Machine-learning estimates, not calculations

Q: What does ML-predicted r2SCAN+rVV10 give for the Ru5Si3(010)/Co2MnAl(100) interface?
A: The work of separation is 4.45 J/m2.

Task: estimate the ML-predicted r2SCAN+rVV10 result for the MoC(11-20)/SiO2(001) (P4_12_12) interface (remark: this method failed a lab check: work of separation).
Answer: work of separation 2.1 J/m2

Task: estimate the ML-predicted r2SCAN+rVV10 result for AgMg(110) on top of B-terminated YB2(0001) (remark: this method has passed no lab check, and failed one on pairs that react).
Answer: work of separation 3.39 J/m2

Q: What does ML-predicted r2SCAN+rVV10 give for the Pt(100)/CoAsS(010) interface (remark: this method failed a lab check: work of separation)?
A: The work of separation is 2.66 J/m2.

Task: estimate the ML-predicted r2SCAN+rVV10 result for the CuAu(101)/hexagonal CdSe(10-10) interface (remark: this method failed a lab check: work of separation).
Answer: work of separation 1.01 J/m2

Q: What does ML-predicted r2SCAN+rVV10 give for Ca(111) on RhSi(001) (FeSi structure) (remark: this method has passed no lab check, and failed one on pairs that react)?
A: The work of separation is 2.57 J/m2.

Task: estimate the ML-predicted r2SCAN+rVV10 result for the SnSe(100) (Pnma)/AgI(111)B interface.
Answer: work of separation 0.35 J/m2

Task: estimate the ML-predicted r2SCAN+rVV10 result for Pa-3 PdSb2(110) on I-42d CuInS2(110) (remark: this method failed a lab check: work of separation).
Answer: work of separation 0.98 J/m2

Task: estimate the ML-predicted r2SCAN+rVV10 result for Mg(0001) on YVO4(100) (zircon structure) (remark: this method failed a lab check: a work of adhesion's change between two substrates).
Answer: work of separation 0.75 J/m2

Q: What does ML-predicted r2SCAN+rVV10 give for the TbHg(111)/Y2BiO2(101) interface?
A: The work of separation is 1.88 J/m2.

Q: What does ML-predicted r2SCAN+rVV10 give for P63/mmc Ho(0001) on Pm-3m Ni3Si(111)?
A: The work of separation is 3.65 J/m2.

Q: What does ML-predicted r2SCAN+rVV10 give for Ni(001) on top of NiSi2(110) (remark: this method has passed no lab check, and failed one on pairs that react)?
A: The work of separation is 4.22 J/m2.

Q: What does ML-predicted r2SCAN+rVV10 give for the BaTe3(001)/AlP(100) interface?
A: The work of separation is 1.73 J/m2.

Q: What does ML-predicted r2SCAN+rVV10 give for the YSe(100)/Ti3AlC(100) interface?
A: The work of separation is 2.25 J/m2.

Task: estimate the ML-predicted r2SCAN+rVV10 result for the HfSiS(001)/CaTiO3(010) interface (remark: this method failed a lab check: work of separation).
Answer: work of separation 0.46 J/m2

Q: What does ML-predicted r2SCAN+rVV10 give for the IrO2(100)/YPtSb(100) interface (remark: this method failed a lab check: work of separation)?
A: The work of separation is 2.66 J/m2.